Q: What does ML-r²SCAN give for Lu2Ta2CuAu9 [P4/mmm]?
A: The average sound velocity is 1.76 km/s.

Q: What does ML-r2SCAN+rVV10 give for Te2Se3 [Cmcm]?
A: The cohesion energy is 2.48 eV per atom.

Q: What does ML-r²SCAN give for Sc3NaO5 [P3m1]?
A: The mean atomic volume is 12.3 Å³ per atom.

Q: What does ML-r²SCAN give for CrTaF6 [I4/mmm]?
A: The cohesion energy is 5.19 eV per atom.

Task: estimate the ML-r2SCAN+U and HSE06 result for aluminum molybdate [Pbcn].
Answer: integrated IR intensity (strongest peak) 2629 km/mol

Q: What does ML-r2SCAN+U give for In2UBr6 [P21/c]?
A: The mean atomic volume is 37.6 Å³ per atom.

Q: What does ML-r2SCAN+U+rVV10 give for Co2Sb3O6Cl [P2/c]?
A: The ΔE to next VB (same spin) is 0.003 eV.

Q: What does ML-r²SCAN give for Sr8Al3Zn4Co3 [I-4m2]?
A: The magnetic energy difference ΔE = E_other − EFM (lowest-energy other order) is -17 meV per magnetic atom.

Q: What does ML-r²SCAN give for Zn3Ni2Sb [Fd-3m]?
A: The phonon free energy Fph(200 K) is -1.8 meV per atom.

Q: What does ML-r²SCAN give for Ca7La2Y4CuPd6 [C2/m]?
A: The spin polarisation at the Fermi level is 3 %.

Task: estimate the ML-r²SCAN result for TaMn2Ir6Pt3 [P1].
Answer: formation energy per atom including spin-orbit coupling -0.37 eV per atom

Task: estimate the ML-r²SCAN result for C6H8O2N3Cl [P21/c].
Answer: elastic tensor component C44 7.8 GPa

Q: What does ML-r²SCAN give for La9SiAgRh5 [P-62m]?
A: The shear sound velocity is 1.45 km/s.

Q: What does ML-r²SCAN give for KBa3CS3 [Pban]?
A: The density is 3.76 g/cm^3.

Task: estimate the ML-r2SCAN+U result for BaSrCu2Se2O2 [C2/m].
Answer: bare intraband plasma frequency ħω_p 2.42 eV

Q: What does ML-r²SCAN give for CaZrCu [Cmcm]?
A: The N(EF) is 0.711 per eV per atom.